Estimates, from a fitted model

# ML-estimated specific electrical resistance [μΩ·cm]; ML-estimated room-temperature thermal conductivity [W/m·K]; ML-estimated Debye temperature θ_D [K]; ML-estimated modulus of compression [GPa]; ML-estimated mean atomic volume [Å³]
NiTa: 36.7 24.8 287 210 14.27
C₅GeSi₂Zr₄: 52 19.8 574 160 13.45
Cr0.9Fe0.1: 59 13.4 571 180 12.03
Co0.96Ni0.04: 7.5 103 457 190 11.12
YbPd1.9Hg0.1Sn: 46.2 17.3 187 110 18.23
lanthanum dodecaboride: 12.0 81 1029 210 8.48
Zr₁.₈₈Ti₀.₁₂CSe: 63 17.9 496 160 16.16
C₄CuHfTaTi: 77 15.6 525 240 11.01
FeNb₂: 60 18.8 394 200 15.57
P₄Ta₅: 97 12.7 369 180 16.27
EuFe2Ge2: 204 6.8 292 69 17.74
Zr₀.₉₉Ta₀.₀₁H₁.₉₆: 40.5 26.6 388 120 9.14
LiLuSi: 89 3.24 363 69 18.71
PbRh₂Y: 22.7 35.1 249 130 18.40
Fe7Pt3: 32.6 26.3 287 150 13.65
Ge₂Ti₃: 95 9.9 470 140 16.17
BaTe₃V: 457 0.50 157 36 30.4
La₀.₉₅Zr₀.₀₅H₂: 45.9 19.3 336 63 14.92